Machine-learning estimates for materials that may not exist (not first-principles results)

We ran ML-r²SCAN+rVV10 on Ta49As6Se17 [Pmm2] and found that its ħω_p is 2.13 eV.
When V3BiSb2 [Cmcm] is calculated with an ML model of the bands' velocities (r²SCAN, with PBEsol's spin-orbit correction), the r2SCAN plasma frequency is 1.77 eV.